Machine-learning estimates, not calculations

TmIn3(100) [Pm-3m] on top of AuSn(0001) [P6_3/mmc]
functional: ML-predicted r2SCAN+rVV10
ideal work of separation (W_sep): 2.26 J m⁻²

Fm-3m ZrN(100) on P4/nmm BaHBr(001)
functional: ML-predicted r2SCAN+rVV10
remark: this method failed a lab check: work of separation
ideal work of separation (W_sep): 0.62 J m⁻²